Approximate values: calculated results with some random noise added.

Next is crystalline HfTaC2 deposited on zirconia, interfacial oxygen 4.5 nm⁻² (remark: a learned potential made the glass), where approximate r2SCAN puts the unrelaxed W_ad at 3.2 J m⁻².
Result for crystalline hafnium nitride deposited on hafnium silicate, interfacial oxygen 7 nm⁻² (remark: a learned potential made the glass), approximate r2SCAN level, unrelaxed W_ad: about 4.18 J m⁻².
In the approximate r2SCAN+rVV10 description of monolayer α-In2Se3 (octahedral indium down) supported on nickel(100) (remark: the sheet didn't stay whole), the work per unit area to rigidly separate the interface is about 5.5 J m⁻².
Approximate r2SCAN+rVV10 | monolayer SnSe2 on Sn(101) | work per unit area to rigidly separate the interface | about 0.81 J m⁻²
For GaTa on amorphous HfO2 (remark: a learned potential made the glass), we find the approximate r2SCAN unrelaxed W_ad to be about 1.49 J m⁻².
Turning to Ta3Mo deposited on hafnium silicate (remark: a learned potential made the glass), the approximate r2SCAN unrelaxed W_ad amounts to 1.81 J m⁻².
